# A fitted model's guesses for possibly hypothetical materials

tetragonal Fe3H2I12Li in P4212 | ML-r2SCAN+U+rVV10 | shear modulus 5.6 GPa
SrLaYTi2Ge2 in R-3m | ML-DFT (r2SCAN) | shear modulus 30.0 GPa